Estimates, from a fitted model

Columns: ML-estimated Debye temperature θ_D [K]; ML-estimated bulk modulus K [gigapascals]
NiNaPO4 = 557, 79
MgNi2Tm = 275, 91
LuAg0.85Cu0.15Au4 = 184, 137
BaIr2Ga2 = 222, 89
In9Os8Lu26 = 210, 89
Sr0.94Ru0.16Fe3.84Sb12.08 = 288, 89
Rh2KN2 = 304, 75
Be13Sr = 941, 97
Au0.26Rh0.74Se2 (P-3m1) = 220, 71
Ni0.9Co0.1S2 = 421, 87
Ag6Eu2As5 = 184, 58
MoAl2 = 530, 157
Al4RhY2Ge2 = 349, 95
Ir2Co5 = 407, 235
Co1.11Fe0.89CrGe = 355, 197
Se2F = 184, 19.4